Neural-network predictions for known or invented materials:

ML-r2SCAN run on trigonal MgSnI4(01-11) surface (P-3m1, trigonal) finished: E_vac − E_VBM = 5.95 eV
ML-r2SCAN+rVV10 with HSE06 band edges run on Pmmn RuB2(110)/C2/m AlNbO4(001) (remark: this method failed a lab check) finished: φBn = 0.84 eV
ML-r2SCAN run on triclinic HfMgCd2Ge2O9 (P1, triclinic) finished: modulus of elasticity in shear = 59 GPa
ML-r2SCAN+rVV10 run on orthorhombic ZrTaSb(0 1 3) surface (Pnma, orthorhombic) finished: electron work function = 4.02 eV
ML-HSE06 on a learned potential's paths run on cubic HgRh2S4 (Fd-3m, cubic), vacancy-mediated Rh self-diffusion, ion charge: 1, path: the easiest finished: migration energy = 1.86 eV
ML-r2SCAN with HSE06 band edges run on triclinic GaSbI2O9 (P-1, triclinic), Va_O (remark: further charges may be stable) finished: charge-state transition level (0/+) referenced to the VBM = 2.13 eV
ML-r2SCAN+rVV10 run on triclinic Hf3GeO8 (P1, triclinic) finished: incompressibility = 211 GPa
ML-r2SCAN+rVV10 run on two-layer NbTe2I2 slab (remark: this method failed a lab check) finished: interfacial work of separation = 0.238 J m⁻²
ML-r2SCAN run on YbVN (P63/mmc) finished: resistivity ρ at 300 K = 33.4 μΩ cm
ML-r2SCAN+rVV10 with HSE06 band edges run on Co(0001)–ML GeS interface (remark: this method failed a lab check) finished: φBn = 1.02 eV
ML-r2SCAN+rVV10 run on tetragonal Mg4Te3Se(1 0 1) surface (I-42m, tetragonal) finished: E_vac − E_VBM = 5.97 eV
ML-HSE06 run on rhombohedral LiZnF3 (R-3c, rhombohedral) finished: estimated Eg = 7.14 eV
ML-r2SCAN+rVV10 run on Pb2SF2 (I4/mmm), (001) surface finished: E_vac − E_VBM = 5.26 eV
ML-r2SCAN+rVV10 with HSE06 band edges run on P-6m2 TaN(10-10)/P-62m CaAgAs(10-10) (remark: this method failed a lab check) finished: φBn = 0.12 eV
ML-r2SCAN run on trigonal KTi2SbO6(01-12) surface (P-3, trigonal) finished: E_vac − E_VBM = 5.63 eV
ML-HSE06 with spin–orbit coupling run on AlxGa1−xSb (x = 0.5)/Al0.5Ga0.5As0.25Sb0.75 interface grown on InP(001) (remark: this method failed a lab check) finished: ΔEv (Al0.5Ga0.5Sb relative to Al0.5Ga0.5As0.25Sb0.75) = 0.22 eV